Formula; Method; Remark; Result
a-As₄₅Ga₁₉Te₃₆; ML-r²SCAN+D3; a learned potential made the glass; estimated energy gap excluding band tails 1.17 eV
a-Si₀.₆₆Ta₀.₂₈Sc₀.₀₆OxNy (N/(N+O) = 0.3); ML-r2SCAN meta-GGA; a learned potential made the glass; estimated gap with tail states 2.57 eV
a-Ga₆Ge₁₈Se₄₀Te₃₆; ML-HSE06 hybrid DFT; a learned potential made the glass; estimated energy gap excluding band tails 1.66 eV
amorphous Al86Ti9Si5 oxide; ML-HSE06 hybrid DFT; a learned potential made the glass; estimated gap with tail states 4.51 eV